Approximate values: calculated results with some random noise added.

The table lists the approximate r²SCAN (Ansatz, on a learned potential's structure, mesh ang: 24) segregation energy per defect for the Si-doped W Σ3(112) GB (substitution at the open site) as about -0.16 eV.
In approximate r2SCAN, the strongest segregation energy associated with Ir with Ti in solid solution (450 K) is -0.50 eV.
For a system consisting of monoclinic V2O5 (001) deposited on tetragonal La2O2Te (101), the approximate r²SCAN+rVV10 with HSE06 band edges conduction band offset of V2O5 with respect to La2O2Te is -2.63 eV.
We report the approximate HSE06 E_b for neutral defects (isolated defects minus complex) for the scandium-silicon pair (Sc_Si–Si_C) in 4H-SiC as 0.88 eV.
Modelling Cu with Ag in solid solution (450 K) with approximate r2SCAN, one finds that the strongest segregation energy is about -0.71 eV.
Here the migration barrier in all three dimensions for diffusion of interstitial nitrogen in tetragonal SrTiO3 (charge state -1) is given by approximate HSE06 as 1.29 eV.
Approximate HSE06+SOC predicts the conduction band offset of Ge with respect to GaAs0.875Sb0.125 for the GaAs1−xSbx (x = 0.125)/Ge heterojunction on GaAs(110) (remark: this method failed a lab check: barrier for electrons) to be about 0.1 eV.
For the (2-/+) defect level above the top of the valence band for the fluorine-vacancy pair (F_O–v_In) in cubic In2O3 (remark: the host may rearrange around F_O–v_In(+1)), the approximate PBE0 value is about 2.0 eV.
In this work, the E_b for neutral defects (isolated defects minus complex) for As on Si's site next to Ge on Si's site in 4H-SiC (P63mc) at the approximate HSE06 level is -0.1 eV.
The approximate r2SCAN result for the interfacial segregation energy relative to bulk In0.25Ga0.75As of Cu as an interstitial at the interface of In0.25Ga0.75As on GaAs(001) (1.56×10¹⁴ per cm²) is 0.08 eV.
[approximate r²SCAN (Ansatz, unrelaxed)] The ΔΦ_Bn for B for Si in plane 2 (site 1, with 1 Ge and 3 Si as neighbours) at a contact of amorphous Ti0.50(Si,Ge)0.50 on Si0.5Ge0.5, sample 13 is 0.31 eV.
Note on the fluorine-vacancy pair (F_O–v_Al) in rhombohedral LaAlO3 (R-3c) (remark: the host may rearrange around F_O–v_Al(+1)): (2-/+) defect level above the top of the valence band with approximate HSE06 is about 1.28 eV.
With the approximate r2SCAN functional, the segregation energy relative to bulk silicon for Mg in place of Ge or Si at the interface of Si0.75Ge0.25 on Si(001) (1.69×10¹⁴ per cm²) (remark: the alloy is an ordered stand-in) works out to about -0.30 eV.
Method: approximate r2SCAN; property: band line-up shift (Si0.5Ge0.5 minus Si); structure: C incorporated on Ge or Si sites at the boundary between the Si0.5Ge0.5 layer and the underlying Si(110) (2D concentration of 0.6×10¹⁴ atoms per cm²) (remark: the alloy is an ordered stand-in); value: about 0.0 eV.
Approximate r2SCAN segregation energy per defect for a Σ13(510) Cu grain boundary with C at interstitial site 1 and C substituted at the loose site: -0.8 eV.
The approximate r²SCAN+rVV10 with HSE06 band edges data give the n-type Schottky barrier for rhombohedral Sb (01-15) on cubic GaAs (100) (remark: this method failed a lab check: a barrier's change between two metals on one substrate) as about 0.87 eV.
